Estimates, from a fitted model

Columns: ML-estimated Knoop hardness [GPa]; ML-estimated thermal conductivity [W/(m K)]; ML-estimated melting point [kelvin]; ML-estimated highest phonon frequency [cm⁻¹]
Fe₂Cu(PO₄)₂ is 7.1 3.77 1300 1100
monoclinic Pt₆Se₅ (C2/c, no. 15) is 4.60 13.6 1300 230
EuS₁₃ is 1.15 1.50 520 560
FeIrNi is 2.58 33.6 1700 260
Ni₀.₁Au₀.₉ is 1.99 110 1200 160